Rough figures, taken from calculations and perturbed at random.

We consider a Ga dopant on an In site next to F at an interstitial site (Ga_In–F_i) in bixbyite indium sesquioxide (remark: Ga_In–F_i(+1) can rearrange into a lower defect; Ga_In–F_i(+1) is lower with its parts further apart; Ga_In–F_i can rearrange into a lower defect), for which the approximate PBE0 (0/1+) charge transition level above the VBM is 1.1 eV.
The table lists the approximate DFT (r2SCAN) interface segregation energy with respect to a bulk-like site in GaN for Sc replacing Al or Ga at the interface of AlN grown on GaN(0001) (0.71×10¹⁴ cm⁻²) as about -0.24 eV.
In the case of diffusion of Ir-site Ti via Ir vacancies in Ir (iridium), the formation energy of a vacancy from approximate DFT (r2SCAN) is about 1.8 eV.
In the case of β-Al0.5In0.25Ga1.25O3/β-Al1.25Ga0.75O3, coherently strained to (001)-oriented β-Al0.25Ga1.75O3, the conduction band discontinuity ΔEc (positive if higher in β-Al1.25Ga0.75O3) from approximate dielectric-dependent hybrid+SOC is about 0.60 eV.
We report the approximate hybrid DFT (HSE06) [1 2 -1] migration barrier for interstitial Ti diffusion in rhombohedral LaAlO3 (lanthanum aluminum oxide) (R-3c, rhombohedral, +2 charge state) (remark: At the highest saddle the closed shell isn't the lowest electronic state; If the spin changes on the way, to 2 unpaired electrons, the barrier in r2SCAN could be as low as 0.64 eV; If the spin changes on the way, to 2 unpaired electrons, the barrier in HSE06 could be as low as 0.59 eV) as 1.49 eV.
The approximate hybrid DFT (HSE06) data give the E_mig for 3D diffusion for diffusion of In-site Fe via In vacancies in InP (indium(III) phosphide) (-3 charge state, unpaired electrons: 5) as about 1.67 eV.
Going by approximate DFT (r2SCAN), the segregation energy at the most favorable site for Ga-doped hcp-Co at 750 K should be about -0.33 eV.
Note that the approximate DFT (r2SCAN) unrelaxed work of separation for the HfRu–hafnium oxide interface (remark: a learned potential made the glass) is 3.06 J m-2.
For a F dopant on an O site next to a Zr vacancy (F_O–V_Zr) in monoclinic zirconium oxide (remark: F_O–v_Zr can rearrange into a lower defect), approximate DFT (r2SCAN) gives the lowest energy found relative to the nearest-neighbour configuration for defects 4.81 Å apart in charge state -3 as about 0.93 eV.
At the approximate hybrid DFT (HSE06) level, the [0 1 0] migration barrier for diffusion of O-site Cl via O vacancies in monoclinic Ga2O3 (gallia) (C2/m, β-phase, +3 charge state) (remark: The guest and the vacancy have formal charges of one sign, so they may repel, and be kept together only by the definition) is about 2.17 eV.
According to approximate DFT (r2SCAN), the lowest energy found relative to the nearest-neighbour configuration for defects 4.56 Å apart in charge state -4 for a Mg dopant on a Zr site next to a Mg dopant on a Zr site (Mg_Zr–Mg_Zr) in m-zirconium oxide equals about -0.1 eV.
